LaAl0.75Lu0.25O3/CaZrO3 heterostructure grown on CaZrO3(001); an ML model of a dielectric-dependent hybrid + spin-orbit coupling (remark: this method failed a lab check); conduction band offset (second layer relative to the first layer) -0.49 eV
β-AlGaO3/β-Al0.75In0.25GaO3 heterostructure grown on β-Al1.25In0.5Ga0.25O3(−201); an ML model of a dielectric-dependent hybrid + spin-orbit coupling (remark: this method failed a lab check); conduction band offset (second layer relative to the first layer) -0.26 eV
KTaO3/LaScO3 heterostructure grown on SrHf0.5Ge0.5O3(001); an ML model of a dielectric-dependent hybrid + spin-orbit coupling (remark: this method failed a lab check); conduction band offset (second layer relative to the first layer) 2.56 eV
LaAl0.25Lu0.75O3/BaZr0.25Ti0.75O3 heterostructure grown on KNb0.5Sb0.5O3(001); an ML model of a dielectric-dependent hybrid + spin-orbit coupling (remark: this method failed a lab check); conduction band offset (second layer relative to the first layer) -3.42 eV